Surrogate-model predictions

Within ML-estimated r²SCAN+rVV10, Ce(111) on Al-ended AlB2(0001) (aluminium diboride structure) (remark: this method has passed no lab check, and failed one on pairs that react) is found to have an interfacial cleavage energy of 2.4 J m⁻². Within ML-estimated r²SCAN+rVV10, Fm-3m Ca(110) on Fm-3m Co2FeAl(100) is found to have a work of separation (WoS) of 2.68 J m⁻². Within ML-estimated r²SCAN+rVV10, I-4 Ni3P(110) on Fm-3m CoSi2(110) is found to have a work of separation (WoS) of 3.12 J m⁻². Within ML-estimated r²SCAN+rVV10, La2Hf2O7(110) on top of PrN(100) is found to have a work of separation (WoS) of 0.85 J m⁻². Within ML-estimated r²SCAN+rVV10, Th(110) on top of Mo2C(010) is found to have a work of separation (WoS) of 3.88 J m⁻². Nb(110) on top of ZrSe3(101) was studied in ML-estimated r²SCAN+rVV10 (remark: this method failed a lab check: work of separation), where its work of separation (WoS) equals 2.9 J m⁻². Within ML-estimated r²SCAN+rVV10, P63/mmc PtSn(10-10) on I4/mmm In(101) is found to have a work of separation (WoS) of 1.45 J m⁻². the IrO2(110)–Li(110) interface was studied in ML-estimated r²SCAN+rVV10 (remark: this method has passed no lab check, and failed one on pairs that react), where its interfacial cleavage energy equals 3.49 J m⁻². Within ML-estimated r²SCAN+rVV10, Ca(111) on top of Fe3C(010) is found to have a work of separation (WoS) of 2.24 J m⁻². InGaN2(100) [wurtzite (11-20)] on top of ZnAl2O4(100) was studied in ML-estimated r²SCAN+rVV10, where its work of separation (WoS) equals 3 J m⁻². TiN(100) on top of Cu(100) was studied in ML-estimated r²SCAN+rVV10, where its work of separation (WoS) equals 1.76 J m⁻². Within ML-estimated r²SCAN+rVV10, Zr3AlN(001) on top of NiSi2(111) is found to have a work of separation (WoS) of 2.87 J m⁻². Within ML-estimated r²SCAN+rVV10, P6/mmm HfB2(11-20) on P4/nmm PrSF(001) (remark: this method failed a lab check: work of separation) is found to have a work of separation (WoS) of 1.5 J m⁻². PtCoO2(11-20) on top of MgCN2(01-12) was studied in ML-estimated r²SCAN+rVV10 (remark: this method failed a lab check: work of separation), where its work of separation (WoS) equals 1.22 J m⁻². Within ML-estimated r²SCAN+rVV10, I4/mcm AgAuF4(112) on Pnma BaH2(001) is found to have a work of separation (WoS) of 1.07 J m⁻². Within ML-estimated r²SCAN+rVV10, Mo2B(101) on top of NbGa3(112) is found to have a work of separation (WoS) of 3.77 J m⁻².